Estimates, from a fitted model

# ML-estimated polycrystalline shear modulus [GPa]
Mo5AsN2 | 113
K3Lu2B3O9 | 37.5
TaTiV | 40.0
KZnH3 | 14.5
MgSiSe3 | 20.3
InCl3 | 7.8
FeSiCl6 (P-1) | 8.8
Cu2Sb0.1Ge0.9Se3 (Imm2, No. 44) | 22.4
Sc0.995Mn0.005HO2 | 53
Ce4NNi12 | 47.3
TiCd2SiO6 | 67
SrSb1.8V0.2O6 | 44.9
Ni2O3 | 74
PTaFe2O8 | 53
SnCl4 (P21/c) | 4.34
La3Pt | 15.2